Surrogate-model predictions for real and hypothetical materials (not simulated directly).

crystal	space group	functional	E_surf [J m-2]
Hf6PtSb2(21-31) surface	P-62m	ML-r2SCAN meta-GGA	1.84
Na2Ge2S3(20-1) surface	C2/m	ML-r2SCAN+rVV10	0.34
CaB2N(01-12) surface	R-3m	ML-r2SCAN meta-GGA	1.12
CuGe64(0001) surface	R-3m	ML-r2SCAN meta-GGA	1.10
Rh2Sc3O7(001) surface	C2/m	ML-r2SCAN meta-GGA	1.26
Mg9In14GeSe32(1-10) surface	P1	ML-r2SCAN meta-GGA	0.45
Ca4Ir2Zn3(001) surface	P2/m	ML-r2SCAN meta-GGA	0.65
Zr6V3HgAu10(100) surface	P42/mnm	ML-r2SCAN meta-GGA	1.55